Estimates from a network trained on simulations for real and hypothetical materials.

* RaTeO3 in R3m, rhombohedral: ML-r²SCAN predicted least direct gap 3.33 eV